Estimates for ideal, clean interfaces

When Pbam Y4C5(010) on F-43m BeS(110) is calculated with surrogate r2SCAN+rVV10 (remark: this method failed a lab check: work of separation), the work of separation is 1.36 J/m². We ran surrogate r2SCAN+rVV10 on tetragonal Bi₂O₂Se (112) with a face-centered cubic Pd (100) overlayer (remark: this method failed a lab check: work of separation) and found that its work of separation is 1.82 J/m².